| formula | space group | method | elastic stiffness C12 [GPa] |
|---|---|---|---|
| VCrGa2 | Fm-3m | ML-DFT (r2SCAN) | 102 |
| KNaTaSbO6 | Pmc2_1 | ML-DFT (r2SCAN) | 71 |
| Mg2IrAl3 | P6_3/mmc | ML-DFT (r2SCAN) | 68 |
| GaNbV | P4/nmm | ML-DFT (r2SCAN) | 152 |
| NiMgIn | P4_2/mmc | ML-DFT (r2SCAN) | 40 |
| Y3RhS4 | Cmmm | ML-DFT (r2SCAN) | 43 |
| Mg3Rh2PtZn3 | P-62m | ML-DFT (r2SCAN) | 102 |
| Nb5Pd2 | I4/mmm | ML-DFT (r2SCAN) | 169 |
| Lu2TeP3Au6Se4 | P4/mmm | ML-r2SCAN+rVV10 | 53 |
| Ir4Au3Ga | I4/mmm | ML-DFT (r2SCAN) | 181 |
| CrSO4·3H2O | Cc | ML-r2SCAN+U | 32 |
| K3As | P6_3cm | ML-r2SCAN+rVV10 | 12 |